Output of a DFT surrogate (not first-principles results).

ML-r²SCAN predicts that LaCo5 on InAlAs2(110) has an interface energy of -0.08 J/m².

ML-r²SCAN gives a film of Mg on CdTe(110) an interface energy of -0.39 J/m².

ML-r²SCAN gives a film of Pd₃Sn on GaAs(110) an interface energy of 0.63 J/m².

ML-r²SCAN gives Sb on CdZnTe2(001) an interface energy of 0.57 J/m².

ML-r²SCAN predicts that IrSn2 on GaP(001) has an interface energy of 1.03 J/m².

ML-r²SCAN predicts that a film of TiGa₃ on GaSb(001) has an interface energy of 1.09 J/m².

ML-r²SCAN predicts that WIr on In2AsP(110) has an interface energy of 1.11 J/m².

ML-r²SCAN gives a film of Pd₃B on AlGaN₂(0001̄) an interface energy of 1.75 J/m².

ML-r²SCAN gives a film of Ti₃Pd₅ on GaP(110) an interface energy of 0.31 J/m².

ML-r²SCAN gives a film of Al on InGaAs₂(001) an interface energy of 0.58 J/m².

ML-r²SCAN gives ZrNi3 on ZnTe(001) an interface energy of 0.92 J/m².

ML-r²SCAN predicts that a film of Au₂Bi on CdS(101̄0) has an interface energy of 0.39 J/m².

ML-r²SCAN gives a film of LaSi on 6H-SiC(0001̄) an interface energy of 1.80 J/m².

ML-r²SCAN gives a film of Mo₃Ge on 4H-SiC(0001) an interface energy of 2.08 J/m².

ML-r²SCAN gives HfIr3 on SiGe(110) an interface energy of 0.15 J/m².

ML-r²SCAN gives a film of TiB₂ on GaP(110) an interface energy of 1.88 J/m².